Machine-learning estimates, not calculations

Calculations on Mg on Si's site next to interstitial O in alpha-quartz SiO2 [P3221] with ML-predicted HSE yield a pair binding energy (neutral pair from neutral constituents, energy cost of separating the pair) of 2.5 eV.
Calculations on a defect pair of a Cu interstitial and a Cr interstitial in tetragonal germanium oxide with estimated HSE yield a pair binding energy ((Cr(i)-Cu(i))^•••• formed from Cr(i)^•• + Cu(i)^••, energy cost of separating the pair) of -0.87 eV.
With estimated HSE, we obtain for a defect pair of a Si-for-Al substitution and a S-for-O substitution in theta-aluminium oxide a pair binding energy (neutral pair from neutral constituents, energy cost of separating the pair) of 0.45 eV.
With surrogate HSE, we obtain for a defect pair of an O interstitial and a P-for-Hf substitution in ordered Hf0.5Zr0.5O2 [Pc] (ordered arrangement of the alloy atoms) a pair binding energy ((P(Hf)-O(i))^• formed from P(Hf)^• + O(i)^×, energy cost of separating the pair) of 0.65 eV.